Predictions of a model fitted to DFT for materials that may not exist

According to ML-r2SCAN, quasi-harmonic to first order, TlSrVO5 (space group C2/c) has a mean linear thermal expansion coefficient at room temperature from r2SCAN of 7.5 ×10⁻⁶ K⁻¹.
At the ML-HSE06 level, La₂ZrBe₄ (space group R3̄m) shows a predicted energy gap of 0.00 eV.
At the ML-r2SCAN+rVV10 level, bilayer Pb3P2O6 (remark: this method failed a lab check) shows an ideal work of separation of 0.334 J/m^2.
According to ML-r2SCAN+D3, amorphous Sb26Te74 (remark: a learned potential made the glass) has a formation energy per atom (ΔEf) of 0.03 eV per atom.
At the ML-HSE06 level, vanadium at the Zn position in ZnF₂ (space group Pnma) (remark: further charges may be stable) shows a (+/0) level relative to the valence band maximum of 4.49 eV.
At the ML-HSE06 level, MgIn₂Sn₂ (space group Pmmn) shows a predicted energy gap of 0.00 eV.
At the ML-r2SCAN+D3 level, amorphous Ge15As21Te64 (remark: a learned potential made the glass) shows a predicted band gap excluding tail states of 0.99 eV.
At the ML-HSE06 level, Ba₂CaBi₂ (space group C2/c) shows a predicted energy gap of 1.14 eV.
At the ML-r2SCAN level, Ni and Hf on each other's sites in Cs6Hf10Ni2O25 (space group Pmn21) (charge: 0) shows a ΔE for site exchange of a nearby atom pair of 1.78 eV.
According to ML-r2SCAN, Bi4Te5S (space group Cm) has an ε∞ of 22.5.
According to ML-r2SCAN, Ba₅Zn₃Pd₃ (space group P6/mmm) has a bulk modulus K of 26.4 GPa.
At the ML-r2SCAN with HSE06's shift level, 91.3CaO-8.7Li₂O glass (mol%) (remark: a learned potential made the glass; this method failed a lab check) shows a predicted optical band gap (Tauc) of 4.36 eV.
At the ML-r2SCAN+rVV10 with HSE06 band edges level, P2₁/m ZrSe₃(101) on a R3̄m LiCoO₂(101̄4) substrate shows a valence-band edge of the film above that of the substrate of 1.43 eV.
At the ML-r2SCAN level, the (132) surface of BaIn3O5 (space group Cmcm) shows a work function of 3.07 eV.
At the ML-r2SCAN+rVV10 level, ordered KCdTaTe₂I₁.₅Br₁.₅ (space group R3) shows a formation energy per atom of -0.87 eV per atom.
According to ML-r2SCAN with HSE06 band edges, Si_Ga in AlGa₂AsN₂ (space group P1̄) (remark: further charges may be stable) has a (+/0) level relative to the valence band maximum of 2.07 eV.
At the ML-HSE06 level, a BiYO₃(112̄0) slab (space group R3c) (from the bulk band edges) shows a valence band maximum below the vacuum level of 6.62 eV.
At the ML-r2SCAN with HSE06 band edges level, V_O in K₂HfO₃ (space group Cmcm) (remark: further charges may be stable) shows a (+/0) level relative to the valence band maximum of 3.72 eV.
At the ML-r2SCAN+rVV10 level, Rb₃Sn₂TeI₁₁ (space group P1̄) shows a static k value of 12.2.
According to ML-r2SCAN+rVV10, Ti(0001) on KTaO3(110) (cubic perovskite structure) (remark: this method failed a lab check) has a work of separation W_sep of 2.58 J/m^2.
According to ML-HSE06, a BaLa₂WO₇(0 0 1) slab (space group P2₁/c) (from the bulk band edges) has a valence band maximum below the vacuum level of 5.46 eV.
At the ML-r2SCAN level, ThCu₅Sn (space group Pnma) shows a bulk modulus K of 125 GPa.
At the ML-HSE06+SOC level, the In₀.₆₂₅Al₀.₃₇₅P–In₀.₁₂₅Al₀.₇₅Ga₀.₁₂₅P₀.₈₁₂₅Sb₀.₁₈₇₅ heterointerface on GaAs(001) (remark: this method failed a lab check) shows a valence-band edge of the first layer above that of the second layer of -0.25 eV.
According to ML-HSE06, B₄H₁₀ (space group P2₁/c) has a predicted energy gap of 7.38 eV.
According to ML-r2SCAN, Zn₈CuAg₃Sb₄ (space group Ima2) has a predicted energy gap of 0.00 eV.
According to ML-r2SCAN, K₅InO₄ (space group Pmmn) (at T = 300 K) has an isotopically pure κph of 1.44 W/m·K.
At the ML-r2SCAN with hybrid band edges level, a-Al₀.₆Si₀.₄O₁.₀₃N₀.₄₄ on GaN (remark: a learned potential made the glass; this method failed a lab check) shows a conduction-band offset ΔEc (insulator relative to the semiconductor) of 2.76 eV.
According to ML-r2SCAN, a film of FeBa on a-Al₂O₃ (remark: a learned potential made the glass) has an ideal work of separation with unrelaxed surfaces of 1.96 J/m^2.
According to ML-r2SCAN, Y₂ZnNi₆Au₈ (space group Cmc2₁) has a predicted energy gap of 0.00 eV.
At the ML-r2SCAN+rVV10 level, amorphous Ta54Nb23W23 oxide (remark: a learned potential made the glass) shows a modulus of elasticity in tension of 65 GPa.
According to ML-r2SCAN, LiTbW2O8 (space group I-4) (remark: 4f levels left out) has a predicted energy gap of 4.32 eV.
At the ML-r2SCAN level, a Rb₄Mg₃H₁₀(0 1 0) slab (space group Cmce) (from the bulk band edges) shows a valence band maximum below the vacuum level of 3.76 eV.